Rough figures, taken from calculations and perturbed at random

We ran approximate HSE06 on a Hf atom occupying an Al site next to interstitial H in alpha-Al2O3 [R-3c] (remark: some electrons of Hf_Al(-2) may be the host's own) and found that its binding energy (positive if they attract) (Fermi level at the conduction band's bottom) is 0.74 eV.

We ran approximate HSE06 on Zn on Al's site next to Zr on Al's site in wurtzite AlN [P63mc] and found that its binding energy for E_F pinned at the valence band's top is 0.15 eV.

When a complex of the H_i defect and the Ti-on-In substitution at nearest-neighbour separation in c-In2O3 is calculated with approximate HSE06, the binding energy (positive if they attract) (between neutral defects) is -0.12 eV.

We ran approximate HSE06 on Si on Hf's site next to Si on Hf's site in polar orthorhombic HfO2 and found that its binding energy (positive if they attract) (Si_Hf(0) + Si_Hf(0) → Si_Hf–Si_Hf(0)) is 0.91 eV.

When a complex of an Al atom occupying a Si site and a H interstitial in 4H-SiC is calculated with approximate HSE06, the binding energy in the neutral charge state is 3.31 eV.

We ran approximate HSE06 on As at a N site next to a Si_Ga substitution in hexagonal GaN and found that its equilibrium binding energy at mid-gap is 0 eV.

When a vacancy left by a missing Si atom next to the Li_i defect in c-Si is calculated with approximate HSE06 (remark: the atom fills the vacancy), the binding energy of the complex formed via v_Si(-1) + Li_i(+1) → v_Si–Li_i(0) is 0.88 eV.